Machine-learning estimates, not calculations

estimated r²SCAN+rVV10 predicts that Hf (0001) deposited on Al2SiO5 (001) (remark: this method failed a lab check: a work of adhesion's change between two substrates) has a work of separation of 2.04 J/m².

estimated r²SCAN+rVV10 predicts that Ta2Te3 (20-1) [C2/m] on a CaSb2O6 (10-11) [P-31m] substrate (remark: this method failed a lab check: work of separation) has a work of separation of 0.32 J/m².

estimated r²SCAN+rVV10 gives P6/mmm TiB2(0001) on Pm-3m LaB6(111) a work of separation of 4.32 J/m².

estimated r²SCAN+rVV10 gives P6222 NbGe2(10-10) on Pm-3m Ti3AlC(100) a work of separation of 3.37 J/m².